Calculated results with some random noise added

β-Ga2O3 (C2/m), complex of the Ti_Ga substitutional defect and substitutional Zn on the Ga site at nearest-neighbour separation by approximate HSE06 -> 0/-1 thermodynamic level (from VBM) 3.96 eV
m-HfO2, first-neighbour pair formed by S at a site normally held by O and one H atom in an interstitial position by approximate HSE06 (remark: S_O–H_i(+5) may not be converged; a level of S_O–H_i may be missing) -> transition level above valence band (+5/+3) 1.28 eV
α-quartz SiO2, C_O-Mg_Si complex by approximate HSE06 -> 0/-1 level, VBM-referenced 5.17 eV